Estimated by a model fitted to DFT

zinc-blende GaAs (F-43m), As on Ga's site next to Ti on Ga's site
functional: estimated HSE06
remark: shallow levels aren't counted
position of the +2/+1 level above the VBM: 0.35 eV

rutile SnO2, Sc occupying one Sn site and a single Sc atom replacing Sn on neighbouring sites
functional: ML-estimated HSE06
remark: shallow levels aren't counted
+1/0 level, VBM-referenced: 0.67 eV